Crystal	Functional	Specific interface energy γ_i [J m⁻²]
NiZn on c-BN(110)	ML-r2SCAN meta-GGA	3.70